Within ML-RPBE, the (11-20) facet of NbAlO3 (space group R-3) is found to have an E_ad of O using RPBE of -1.19 eV. Within an ML model of the study of adsorption in HSE06+D4 (starting from r²SCAN+rVV10's structures), the (100) facet of SnAg2S2Se (space group Cmc21) is found to have an adsorption energy E_ads of CO calculated using HSE06 with the D4 dispersion correction of -0.22 eV.